Crystal  Symmetry  System  Functional  Remark  Result
In7GaP8  #216  point defect Co_{In}, under the most favorable growth conditions for the defect  ML-r²SCAN+rVV10 with HSE06 band edges  further charges may be stable  formation energy with Fermi level in mid gap 1.61 eV
In3Ga5O12  #230  point defect H_{i}  an ML model of the study of a defect (r²SCAN, against HSE06's band edges)  further charges may be stable  defect's formation energy in mid-gap, under the growth that favours it -0.35 eV
SrZr4(PO4)6  #148  point defect Li_{i}, under the most favorable growth conditions for the defect  ML-r²SCAN with HSE06 band edges  further charges may be stable  formation energy with Fermi level in mid gap -0.42 eV
Ag2Ga2SeS3  #5  point defect F_{S}  an ML model of the study of a defect (r²SCAN, against HSE06's band edges)  further charges may be stable  defect's formation energy in mid-gap, under the growth that favours it 1.11 eV
SrHgO2  #166  point defect K_{Sr}  an ML model of the study of a defect (r²SCAN, against HSE06's band edges, with one trapped carrier's self-interaction removed)  further charges may be stable  defect's formation energy in mid-gap, under the growth that favours it 0.91 eV
SrCu2O2  #141  point defect Mg_{Cu}, under the most favorable growth conditions for the defect  ML-r²SCAN with HSE06 band edges  further charges may be stable  formation energy with Fermi level in mid gap 2.54 eV
MoSeS  #164  point defect Zr_{Mo}, under the most favorable growth conditions for the defect  ML-r²SCAN+rVV10 with HSE06 band edges  further charges may be stable  formation energy with Fermi level in mid gap 1.56 eV
InSb  #186  point defect Ir_{i}  an ML model of the study of a defect (r²SCAN+rVV10, against HSE06's band edges)  further charges may be stable  defect's formation energy in mid-gap, under the growth that favours it 3.10 eV
ZnPdCl6  #148  point defect Ba_{Pd}, under the most favorable growth conditions for the defect  ML-r²SCAN with HSE06 band edges  further charges may be stable  formation energy with Fermi level in mid gap 4.27 eV
TiO2  I41/amd  Fe on Ti's site, in the growth that favours it most  ML-r²SCAN with HSE06 band edges  further charges may be stable  formation energy with Fermi level in mid gap 0.82 eV
LiAgSiS3  C2221  Se on S's site  an ML model of the study of a defect (r²SCAN+rVV10, against HSE06's band edges, with one trapped carrier's self-interaction removed)  further charges may be stable  defect's formation energy in mid-gap, under the growth that favours it 0.10 eV
Bi3SbO7  #2  point defect N_{O}, under the most favorable growth conditions for the defect  ML-r²SCAN with HSE06 band edges  further charges may be stable  formation energy with Fermi level in mid gap 2.42 eV
Ra3Sr3Hf2Si4O18  #2  point defect V_{O}, under the most favorable growth conditions for the defect  ML-r²SCAN with HSE06 band edges  further charges may be stable  formation energy with Fermi level in mid gap 0.39 eV
Zn2In2Se5  #160  point defect In_{Zn}, under the most favorable growth conditions for the defect  ML-r²SCAN+rVV10 with HSE06 band edges  further charges may be stable  formation energy with Fermi level in mid gap -0.34 eV
ZnAlAsS  R3m  interstitial H, in the growth that favours it most  ML-r²SCAN+rVV10 with HSE06 band edges  further charges may be stable  formation energy with Fermi level in mid gap 1.88 eV
Mg2TeSe  P3m1  Br on Se's site, in the growth that favours it most  ML-r²SCAN+rVV10 with HSE06 band edges  further charges may be stable  formation energy with Fermi level in mid gap -0.10 eV